{"compound": "Ce5Hg3", "space_group": "C2221", "method": "ML-r2SCAN+rVV10", "net magnetization [Bohr magnetons per atom]": 0.220}
{"compound": "Sr9Mo3Al4", "space_group": "Pmm2", "method": "ML-r2SCAN meta-GGA", "modulus of the electron spin polarization P(EF) [%]": 2.4}
{"compound": "C2/m CuAl(001) on P63/mmc AuSn(10-11)", "method": "ML-r2SCAN+rVV10", "Φ(CuAl) − Φ(AuSn) [eV]": -0.24}
{"compound": "Cs4BiPCl12", "space_group": "I41/amd", "method": "ML-r2SCAN+rVV10", "single-crystal elastic constant C13 [GPa]": 10}
{"compound": "Cu2ZnSnSeS3", "space_group": "P1", "system": "Pt on Zn's site, in the growth that favours it most", "method": "ML-r2SCAN with HSE06 band edges", "remark": "further charges may be stable", "E_f(q = +1, EF = E_VBM) [eV]": 1.35}
{"compound": "Mg2HfSnN", "space_group": "P4/mmm", "method": "ML-r2SCAN meta-GGA", "ε2 at 1 eV excluding the intraband (Drude) term": 16.4}
{"compound": "Ra4Dy3O10", "space_group": "I4/mmm", "method": "ML-r2SCAN+U", "single-crystal elastic constant C33 [GPa]": 172}
{"compound": "Tm2Cr3In21", "space_group": "P4/nmm", "method": "ML-r2SCAN meta-GGA", "single-crystal elastic constant C66 [GPa]": 26.9}
{"compound": "In0.0625Al0.3125Ga0.625As/In0.3125Al0.625Ga0.0625As on InP(001)", "method": "ML-HSE06 + SOC", "estimated bandgap of In0.3125Al0.625Ga0.0625As [eV]": 1.58}
{"compound": "Rb3Ag2Br5", "space_group": "Immm", "method": "ML-r2SCAN + SOC", "coefficient α of the SOC-induced valence-band spin splitting [eV Å]": 0.0000}
{"compound": "Fr2CaCl4", "space_group": "I4/mmm", "method": "ML-r2SCAN and r2SCAN+rVV10", "ionic contribution to the dielectric constant": 4.56}
{"compound": "Pd8Ir2Sb", "space_group": "C2/m", "method": "ML-r2SCAN meta-GGA", "daylight transmission at 10 nm thickness [%]": 19.1}
{"compound": "CaFe2Nb2(PO4)6", "space_group": "R3", "method": "ML-r2SCAN+U", "separation between the lowest conduction band and the next one of the same spin [eV]": 0.01}
{"compound": "Ba2HfAgMoClO7", "space_group": "P21/c", "method": "ML-r2SCAN + SOC", "r2SCAN band gap with spin-orbit coupling [eV]": 1.98}
{"compound": "YZn", "space_group": "Cmcm", "method": "ML-r2SCAN meta-GGA", "ε2 at 1.5 eV excluding the intraband (Drude) term": 18.6}
{"compound": "TaV2Co5", "space_group": "I4/mmm", "method": "ML-r2SCAN meta-GGA", "absorption cross section per particle volume (C_abs/V) for a small sphere immersed in water, 700 to 1350 nm [μm²/μm³]": 3.69}
{"compound": "glassy In33Zr8Se5S54 (at.%)", "method": "ML-r2SCAN+rVV10", "remark": "a learned potential made the glass", "mean coordination number": 4.2}
{"compound": "Tl2PaCl2F4", "space_group": "I4/mmm", "method": "ML-r2SCAN+rVV10", "density of states effective mass of holes [m_0]": 17.1}
{"compound": "BaCuP", "space_group": "C2/m", "method": "ML-r2SCAN+rVV10", "product of resistivity and electron mean free path along the least favourable axis [×10⁻¹⁶ Ω m²]": 259}
{"compound": "C13H8ClNP3", "space_group": "P-1", "method": "ML-r2SCAN+rVV10 shifted to the HSE06 gap", "n at 589 nm": 2.12}
{"compound": "LaCo2SiP", "space_group": "I4mm", "method": "ML-r2SCAN meta-GGA", "absorption cross section per particle volume (C_abs/V) for a small sphere immersed in water, 400 to 700 nm [μm²/μm³]": 16.6}
{"compound": "SbCu5", "space_group": "Cm", "method": "ML-r2SCAN+rVV10", "F_vib(50 K) [meV per atom]": 24.1}
{"compound": "Y5SiSe4", "space_group": "I4/m", "method": "ML-r2SCAN+rVV10", "remark": "probably metallic, and in good metals electrons carry most of the heat", "minimal lattice thermal conductivity (k_min) [W/(m K)]": 0.739}
{"compound": "Cs4YSbCl12", "space_group": "I41/amd", "method": "ML-r2SCAN+rVV10", "AU": 0.33}